Source of all values: a machine-learned model estimating the named method's output, not calculations or measurements. Some random noise has been added.

For the total binding energy (neutral cluster relative to all its separate neutral parts, positive if bound) for a vacant site bordered by two Bi and one Zn in substitutional positions in Si (Fd-3m), the estimated HSE06 value is about 6.2 eV.
For monolayer MoS2 with one Sc atom adsorbed on the sheet sitting right next to a single Nb adatom, the estimated HSE06 pair binding energy (neutral charge states, negative if unbound) is 2.89 eV.
Next is Te substituting for Ge at the Ge(110) face beneath a layer of Ru (remark: an idealized interface), where estimated r2SCAN puts the solute segregation energy (energy with the dopant at its preferred interface site less that with it in the semiconductor) at about -2.6 eV.
Going by estimated r2SCAN, the dopant segregation energy for Te on a host lattice site at the buried interface of Ta2Co-covered Si(001) (remark: an idealized interface) should be -1.6 eV.
What does estimated HSE06 give for the pair binding strength (energy by which the neutral pair lies below its separate neutral constituents) of interstitial Pt and a single Ta atom replacing Zr on neighbouring sites in ZrO2 (P21/c)? about 0.4 eV.
The estimated r2SCAN number for the interfacial work of separation (both surfaces relaxed, impurity retained by the one that binds it more strongly) of V-ended SrVO3(001) (cubic perovskite structure) covered first with Cl at 13.0 atoms per nm² and then with Cd(0001) (remark: not checked against measurements) is 0.81 J/m².
The short answer is that the estimated r2SCAN segregation energy per atom (most stable interface position minus a position inside the semiconductor) for an extra Zn atom between lattice sites placed at the Mo3Ge (A15)-on-Si(110) interface (remark: an idealized interface) is -1.92 eV.
For a system consisting of an interstitial F atom at an interface site in the Sn/SiGe(110) stack (remark: an idealized interface), the estimated r2SCAN segregation energy (final minus initial energy as the dopant leaves the semiconductor interior for the best interface site) is -1.23 eV.
In this work, the relaxed separation work (lower of the values for leaving the impurity on the film or on the substrate) for an interface holding O at 0.36 monolayer coverage between W(110) and Si-ended FeSi-type CoSi(111) (remark: this method has passed no lab check, and failed one on pairs that react) at the estimated r2SCAN+rVV10 level is 2.9 J/m2.
For one Cl atom in an interstitial position immediately neighbouring the Nb_Si substitutional defect in silicon, the estimated HSE06 defect-pair binding energy (all species neutral, positive for attraction) is about 2.96 eV.
Our estimated HSE06 estimate of the pair stabilization energy (energy saved by combining two neutral defects into a neutral complex) for the nearest-neighbour pair of the H_O substitutional defect and H at an interstitial site in CeO2 (Fm-3m) is about 2.2 eV.
